InGaP2(100) [zincblende (110)]/SiB3(010) interface; ML-r2SCAN+rVV10 with HSE06 band edges; valence offset (film less substrate) 0.5 eV
K2CaVB5O12 (P21); ML-DFT (r2SCAN); shear modulus 22 GPa
amorphous Ge26As28P25S21; ML-r2SCAN+rVV10 (remark: a learned potential made the glass); formation energy 0.0 eV/atom
amorphous HfO2 with a crystalline Ta3NbN4 metal gate, with 7 interfacial O atoms per nm²; ML-DFT (r2SCAN) (remark: a learned potential made the glass; this method failed a lab check); effective work function 5.2 eV
TiO2(001) (anatase structure) with a Cu(001) overlayer; ML-r2SCAN+rVV10 with HSE06 band edges; electron barrier 0.2 eV
Mn4Al4Si3 (I4/mmm), neutral Si-site vacancy, μ_Si at the Si-rich limit; ML-DFT (r2SCAN); defect formation energy 1.4 eV
ScGa7GeTe2 (I4/mcm), (213) surface; ML-r2SCAN+rVV10; work function 4.3 eV
Li2Ni (Imma); ML-DFT (r2SCAN); energy of formation 0.1 eV/atom
AuOs on amorphous ZrO2; ML-DFT (r2SCAN) (remark: a learned potential made the glass; this method failed a lab check); effective work function 4.6 eV
amorphous 81MgO·19La2O3; ML-r2SCAN with HSE06's shift (remark: a learned potential made the glass; this method failed a lab check); predicted Tauc gap 5.0 eV
CrNi4Pt7 (P-1); ML-DFT (r2SCAN); plasma frequency 3.8 eV
Al9Bi2Sb9 (11-26) (R3m); ML-DFT (r2SCAN); ionization energy 4.9 eV
K3HPo (Pm-3m); ML-r2SCAN+rVV10; hole mass 1.4 m_e
RuO2(101) (rutile structure) with a Pb(001) overlayer; ML-r2SCAN+rVV10 (remark: this method failed a lab check); work of separation 1.2 J/m²
α-FeSi2 in contact with GaAs(110); ML-DFT (r2SCAN); interface energy 1.8 J/m²
Ba2Sr3Mn4Cd6Bi10 (Pm), Cd-site vacancy; ML-r2SCAN+rVV10 with HSE06 band edges (remark: further charges may be stable); transition level above valence band (0/-1) 0.0 eV
BaF2(111) (fluorite structure) with an Ir(001) overlayer; ML-r2SCAN+rVV10 (remark: this method failed a lab check); work of separation 0.7 J/m²
NaTiO(PO4) (Pnma), (310) surface plane, from the bulk band edges; ML-hybrid DFT (HSE06); ionization energy 8.5 eV
Li2CuO2F (C2/m); ML-DFT (r2SCAN); hole mass 2.7 m_e
MgMnO2 (I41/amd); ML-r2SCAN+U (remark: without LO-TO splitting); top optical phonon 496 cm-1
amorphous 38.4SiO2·19.2Ga2O3·29.1ZrO2·13.2In2O3; ML-r2SCAN+rVV10 (remark: a learned potential made the glass); formation energy -2.6 eV/atom
F-43m ZnSe(100) on P-3m1 HfS2(0001); ML-r2SCAN+rVV10 with HSE06 band edges; valence offset (film less substrate) 1.4 eV
SnScMg6 (P4/mmm); ML-DFT (r2SCAN); predicted band gap 0.0 eV
Ba3Mg2Au3Tl (Amm2), neutral Tl-site vacancy, μ_Tl at the Tl-rich limit; ML-DFT (r2SCAN); defect formation energy 1.0 eV